Machine-learning estimates for materials that may not exist (not calculations):

1. AuP₂Se₆Tm (No. 163): ML-r2SCAN and r2SCAN+rVV10 ε(0) 12